| Crystal | Symmetry | Case | Method | Remark | Result |
|---|---|---|---|---|---|
| Bi1 F1 Se2 Sr1 | P4/nmm, no. 129 | - | ML-r²SCAN and r²SCAN+rVV10 | - | below-bandgap Fresnel reflectance 0.338 |
| potassium lead bromide K2PbBr4 | Pbam, no. 55 | - | ML-r²SCAN+SOC | - | k-linear spin-splitting coefficient of the valence band 0.0000 eV Å |
| Co13 Te1 | Fm-3c, no. 226 | - | ML-r²SCAN | - | interband contribution to ε_2 at 1.5 eV 31.6 |
| As1 Sb1 Te3 Zn4 | P2_12_12, no. 18 | - | ML-r²SCAN+rVV10 | - | vibrational free energy at 1000 K -470 meV/atom |
| ordered BeTe0.5S0.5 | Cm, no. 8 | at 300 K | ML-r²SCAN | - | heat-capacity-weighted anharmonic phonon linewidth as a percentage of frequency 0.51 |
| RbBa2Ti2VP2O14 | P1 | - | ML-r²SCAN | - | Young's modulus E 78 GPa |
| barium lanthanum selenide BaLa2Se4 | I-42d, no. 122 | neutral point defect V_Se | ML-r²SCAN+rVV10 | - | change in total supercell magnetisation on introducing a vacancy 0.006 μB |
| As1 Cl2 Co4 O8 Pa1 | R3, no. 146 | - | ML-r²SCAN+SOC | - | spin-splitting parameter α of the conduction band 0.1211 eV Å |
| cadmium lutetium niobium oxide Cd2LuNbO6 | R3, no. 146 | - | ML-r²SCAN | - | Poisson's ratio 0.322 |
| V2MnGa2 intermetallic | C2/m, no. 12 | - | ML-r²SCAN | - | v_l 5.32 km/s |
| BaMnF6 | R-3 | - | ML-r²SCAN+U | - | v_t 2.18 km/s |
| orthorhombic RuGa2(111) covered by β-KBiS2(10-14) | - | - | ML-r²SCAN+rVV10 with HSE06 band edges | - | conduction-band edge of the film above that of the substrate -0.85 eV |
| InHfNbZn2 intermetallic | Pnnm, no. 58 | - | ML-r²SCAN | - | daylight transmittance of a 10 nm film 26.7 % |
| sodium lanthanum sulfide NaLa5S8 | I-4, no. 82 | - | ML-r²SCAN | - | valence-band hole effective mass within the ab plane 1.05 m_e |
| magnesium aluminum silicide Mg17Al11Si | Cm, no. 8 | - | ML-r²SCAN | - | ρλ figure of merit along the worst transport axis 24.7 ×10⁻¹⁶ Ω m² |
| ordered Rb0.5Na0.25Cs0.25Br | P2/m, no. 10 | - | ML-r²SCAN+rVV10 shifted to the HSE06 gap | - | Abbe's number 37.4 |
| Ge1 Mn1 P1 | F-43m, no. 216 | - | ML-r²SCAN | - | v_l 4.53 km/s |
| Pd(001) on Sn-ended Zr2SnC(0001) (211 MAX structure) | - | - | ML-r²SCAN+rVV10 | this method failed a lab check | effective work of adhesion min(W_sep, 2γ_metal) 3.90 J/m² |
| Cs3KRb8Pa4F32 | P-1 | - | ML-r²SCAN+SOC | - | magnitude of the conduction-band spin splitting 0.0 meV |
| LuMg2Pd2Ga2 | R-3m | - | ML-r²SCAN | - | smallest principal Drude plasma energy ħω_p 4.75 eV |
| Ge1 Mg2 S4 | I-42m, no. 121 | - | ML-r²SCAN+rVV10 | - | valence-band hole effective mass within the ab plane 2.10 m_e |
| La2CuIrRu intermetallic | Immm, no. 71 | - | ML-r²SCAN | - | Poisson's ratio 0.395 |
| Ag1 Na1 O10 U1 W2 | Pnma, no. 62 | - | ML-r²SCAN | - | volume 13.7 A^3/atom |
| calcium aluminum niobium oxide CaAlNbO5 | C2/c, no. 15 | (110) face | ML-r²SCAN | - | height of occupied surface states above the valence-band maximum (VBM) 0.353 eV |